Sc<sub>4</sub>Sr<sub>4</sub>H<sub>3</sub>NO<sub>14</sub> (Pbam, no. 55) | ML-GW (G0W0@r2SCAN) | estimated E<sub>g</sub>^dir: 5.5 eV
B<sub>6</sub>H<sub>7</sub>IClN (P-1, no. 2) | ML-r2SCAN+rVV10 | estimated E<sub>g</sub>^dir: 3.8 eV
Th<sub>6</sub>LuY<sub>7</sub>Te<sub>24</sub> (P2<sub>1</sub>, no. 4) | ML-DFT-HSE06 | estimated E<sub>g</sub>^dir: 1.4 eV
RuOBr2 (Immm) | ML-DFT-HSE06 | estimated E<sub>g</sub>^dir: 1.5 eV
Na3Ba2NbN4 (Cc) | ML-DFT-HSE06 | estimated E<sub>g</sub>^dir: 3.0 eV
Rb3Ca2F7 (P42/mnm) | ML-DFT-r2SCAN | estimated E<sub>g</sub>^dir: 7.0 eV
V<sub>2</sub>Mn<sub>2</sub>Sr<sub>3</sub>S<sub>9</sub> (P1, no. 1) | ML-DFT-HSE06 | estimated E<sub>g</sub>^dir: 1.2 eV
CdSrBaSbP (Cmc2<sub>1</sub>, no. 36) | ML-r2SCAN+rVV10 | estimated E<sub>g</sub>^dir: 0.9 eV